Surrogate-model predictions

Formula & Case & Functional & Remark & Transition level for +1/0 relative to the VBM [eV] \\
\hline
bulk 2H-WSe2 & complex of a Se vacancy and interstitial Li & ML-predicted HSE06 & shallow levels aren't counted & 0.6 \\